Machine-learning estimates, not calculations

formula  case  method  remark  +1/0 thermodynamic level (from VBM) [eV]
sphalerite ZnSe  C_i interstitial next to a Ni_i interstitial  ML-estimated HSE06  shallow levels aren't counted  0.99